Rough figures, taken from calculations and perturbed at random

approximate DFT-HSE06 predicts that a substitutional Ti impurity at the Zr site adjacent to a substitutional Hf impurity at the Zr site (Ti_Zr–Hf_Zr) in monoclinic zirconia (P21/c) has a transition level above valence band (+1/0) of 0.14 eV.
approximate DFT-HSE06 gives Be in an interstitial position adjacent to a substitutional Mn impurity at the Ga site (Be_i–Mn_Ga) in hexagonal gallium nitride a transition level above valence band (+3/+2) of -0.31 eV.
approximate DFT-HSE06 gives a substitutional Mg impurity at the Ti site adjacent to a substitutional Al impurity at the Ti site (Mg_Ti–Al_Ti) in rutile titanium dioxide (remark: sensitive to the host's soft mode) a transition level above valence band (0/-3) of 0.79 eV.
approximate DFT-HSE06 predicts that a substitutional S impurity at the O site adjacent to a substitutional La impurity at the Hf site (S_O–La_Hf) in monoclinic hafnium oxide (P21/c) (remark: La_Hf–S_O(+5) may not be converged; the host may rearrange around La_Hf–S_O(+3); the host may rearrange around La_Hf–S_O(+5); a level of La_Hf–S_O may be missing) has a transition level above valence band (+5/+3) of 1.65 eV.
approximate DFT-HSE06 gives interstitial H in BN (F-43m) a transition level above valence band (0/-1) of 3.3 eV.
approximate DFT-HSE06 gives a substitutional Ti impurity at the Hf site adjacent to a substitutional Al impurity at the Hf site (Ti_Hf–Al_Hf) in HZO (Pc) (ordered alloy structure) (remark: Al_Hf–Ti_Hf can rearrange into a lower defect) a transition level above valence band (-2/-3) of 4.69 eV.
approximate DFT-HSE06 gives Li on Al's site next to Mg on Al's site in wurtzite AlN (P63mc) a transition level above valence band (0/-1) of 0.87 eV.
approximate DFT-HSE06 gives H in an interstitial position adjacent to a substitutional Ge impurity at the Y site (H_i–Ge_Y) in cubic yttrium oxide a transition level above valence band (0/-2) of 4.18 eV.
approximate DFT-HSE06 gives a substitutional Zr impurity at the Sc site adjacent to a substitutional Zr impurity at the Sc site (Zr_Sc–Zr_Sc) in bixbyite scandium oxide a transition level above valence band (0/-1) of 5.27 eV.
approximate DFT-HSE06 gives the Zn vacancy adjacent to a substitutional Cl impurity at the Se site (V_Zn–Cl_Se) in zinc-blende ZnSe (F-43m) (remark: the host may rearrange around Cl_Se–v_Zn(+1)) a transition level above valence band (+1/-1) of 0.07 eV.
approximate DFT-HSE06 gives a substitutional W impurity at the Mo site adjacent to a substitutional F impurity at the S site (W_Mo–F_S) in 2H-molybdenum disulfide (P63/mmc) a transition level above valence band (0/-1) of 1.24 eV.
approximate DFT-HSE06 predicts that Mg on Si's site next to interstitial O in β-Si3N4 (P63/m) (remark: Mg_Si–O_i(+1) can rearrange into a lower defect; Mg_Si–O_i(0) can rearrange into a lower defect; Mg_Si–O_i can rearrange into a lower defect) has a transition level above valence band (+1/0) of 0.15 eV.
approximate DFT-HSE06 predicts that a silicon–carbon divacancy (V_Si–V_C) in 4H-silicon carbide has a transition level above valence band (-2/-3) of 3.19 eV.
approximate DFT-HSE06 gives Ca on Al's site next to interstitial H in α-Al2O3 (R-3c) a transition level above valence band (+1/0) of 0.47 eV.
approximate DFT-HSE06 predicts that P on Si's site next to a vacancy of Si in zinc-blende SiGe (F-43m) (an ordered alloy) (remark: P_Si–v_Si(-1) can rearrange into a lower defect; P_Si–v_Si(-2) can rearrange into a lower defect; P_Si–v_Si can rearrange into a lower defect) has a transition level above valence band (-1/-2) of 1.05 eV.
approximate DFT-HSE06 predicts that a substitutional Sc impurity at the Mg site adjacent to a substitutional B impurity at the Mg site (Sc_Mg–B_Mg) in rock-salt magnesium oxide has a transition level above valence band (+1/0) of 5.82 eV.